Estimates, from a fitted model

# ML-estimated high-frequency dielectric constant
ClBr (Cmc21) | 4.32
Cd0.6Pt0.4S | 7.9
CsGaO2 (Pna21) | 3.07
OCl (F-43m) | 2.79
MgCr₄Co₂Te₂O₁₃ | 4.67
K3SrBr5 | 2.58
Yb₃PrCo₂O₉ | 5.3
TbHoO₃ | 3.95
RbAs₂F₁₁ | 1.84
Cs3DyMo4O15 | 3.30
In₃O₄I | 4.66
Ba₂CrFeO₆ | 6.3
Fe0.23Ni0.69O | 5.5
Al0.64In0.1235Ga0.0065B0.23N | 4.40
Ba₂As₁.₄₈Sb₀.₅₂S₅ | 5.8
AlTlCrSbSe₆ | 8.6
Fe₂CoOF₆ | 2.86
Ag₁.₉₆S₀.₉Se₀.₁ | 8.1
Sr₂Mg₂Fe₁₂O₂₂ | 4.83
CaCu₃Ti₀.₆Zr₃.₄O₁₂ | 5.3
MnIr₂Se₄ | 13.3
KAs₂ | 7.1
Li₉Y₄NbB₆O₂₂ | 3.06
Ba2Y12Cd2O22 (R-3m) | 3.88
Co₀.₇Fe₀.₃F₂ | 2.30
TlBiCl4 | 4.59
Sb2C4O11 | 3.12
Na₂Mn₃PbO₈ | 5.6
CuAs2PdO8 | 3.93
Na₂Ge₃S₃O₁₆ | 2.69
MnAs2S6 | 7.9
SmLuO₃ | 4.13